crystal	space group	functional	remark	result
amorphous ZrO2 with an Y3Co overlayer	-	ML-r2SCAN	a learned potential made the glass; this method failed a lab check	effective work function 3.57 eV
C4H18B12	C2/c	ML-r2SCAN	-	bulk modulus 8.0 GPa